RhPt2V4 in C2/m | ML-r²SCAN | Drude plasma energy ħΩ_p: 3.0 eV
Sc3Mg2Pd3In in Amm2 | ML-r²SCAN | Drude plasma energy ħΩ_p: 3.5 eV
Sr3InSn2Pt2Rh in P21 | ML-r²SCAN | Drude plasma energy ħΩ_p: 3.0 eV
Sr2Ni in C2/m | ML-r²SCAN | Drude plasma energy ħΩ_p: 2.3 eV
RuIr2B3 in P-62m | ML-r²SCAN | Drude plasma energy ħΩ_p: 4.9 eV
Hf2MgIr2 in Pmmn | ML-r²SCAN | Drude plasma energy ħΩ_p: 3.8 eV
Sc10Sn3S3 in P-62m | ML-r²SCAN | Drude plasma energy ħΩ_p: 2.0 eV
Mg18Zn2Cu6Rh in P-31m | ML-r²SCAN | Drude plasma energy ħΩ_p: 5.1 eV
Hf4InLa in P4/mmm | ML-r²SCAN | Drude plasma energy ħΩ_p: 3.6 eV
Ca6Pb2W2SN2 in R3m | ML-r2SCAN+rVV10 | Drude plasma energy ħΩ_p: 2.9 eV
Sr2MgPt2Au in P4mm | ML-r2SCAN+rVV10 | Drude plasma energy ħΩ_p: 4.0 eV
Y5RhIn2 in Pbam | ML-r²SCAN | Drude plasma energy ħΩ_p: 2.0 eV
TiIr2Pd in P4/mmm | ML-r²SCAN | Drude plasma energy ħΩ_p: 5.4 eV
Zr2CoAl3 in R-3m | ML-r²SCAN | Drude plasma energy ħΩ_p: 2.8 eV
Rh3Au2Hg2 in R-3m | ML-r²SCAN | Drude plasma energy ħΩ_p: 4.4 eV
ScRh7 in Fm-3m | ML-r²SCAN | Drude plasma energy ħΩ_p: 7.0 eV
VCrFe2 in Cmm2 | ML-r²SCAN | Drude plasma energy ħΩ_p: 3.6 eV
Zr2Al2ZnGa9W in P3m1 | ML-r²SCAN | Drude plasma energy ħΩ_p: 3.9 eV
La6PtAs2S3 in C2/m | ML-r2SCAN+rVV10, from the Fermi surface | average Drude plasma frequency: 2.2 eV
CaSnPdGe2 in I-4m2 | ML-r²SCAN | Drude plasma energy ħΩ_p: 4.1 eV
Y2RhSn in P21/m | ML-r²SCAN | Drude plasma energy ħΩ_p: 2.8 eV
Ba4Ag2SiSe in P4/mmm | ML-r²SCAN | Drude plasma energy ħΩ_p: 1.9 eV
CaRh2Sn4 in Pnma | ML-r²SCAN | r2SCAN plasma frequency: 3.3 eV
CaGaSiNi in I-42m | ML-r²SCAN | Drude plasma energy ħΩ_p: 4.9 eV